Estimates, from a fitted model

Table. ML-estimated c-axis length [ångströms].
tetragonal Sr2CaZn2(AlO4)2 (I4/mmm) 15.6
tetragonal samarium iron nickel germanide (Sm2FeNi4Ge2) (I4/mmm) 9.1
MnBaV2I2O8 (P-3) 9.1
PrSi2Rh3 (P6/mmm) 4.20
rhombohedral LiBS3 (R-3) 12.8
trigonal calcium tantalum copper oxide (CaTa2Cu3O9) (P-3m1) 10.2
MgAlSiH (P3m1) 5.1
rhombohedral hafnium manganese selenide (Hf11Mn3Se18) (R-3) 10.6
tetragonal cerium palladium silicide (CePd2.2Si1.8) (I4/mmm) 9.5
Eu1.81Nb0.19Pb2O6 (R3m) 11.8
tetragonal AsCl4F (I-4) 9.4
hexagonal niobium tin telluride (Nb3SnTe3) (P63/m) 4.78
tetragonal Ba17Y16Zn8Ru4O57 (I4/m) 6.8
trigonal LiCs2HoAs2O8 (P-3m1) 9.8
PrAgMgP2 (P-3m1) 7.1
Cs2AgEuCl6 (R-3m) 14.3
tetragonal intermetallic Y2Ni2Pb (P4/mbm) 3.54
rhombohedral K2Sr(SeO4)2 (R-3m) 19.3
tetragonal lithium indium silver oxide (Li0.2InAg0.8O2) (I-42d) 11.8
trigonal strontium calcium cobalt oxide (Sr4.25Ca2.75Co6O18) (P-3c1) 9.7
trigonal sodium ytterbium vanadium oxide (Na3YbV2O8) (P-3m1) 7.2
trigonal Cu2Sn(AsS3)2 (P-3) 10.7
tetragonal BaSb2Ru2 (I4/mmm) 13.3
NaEu2H3O (I4/mmm) 12.7